{"formula": "Ta5Ge5Ir4Pd6", "sg": "R-3", "xc": "ML-r2SCAN meta-GGA", "Young's modulus [GPa]": 175}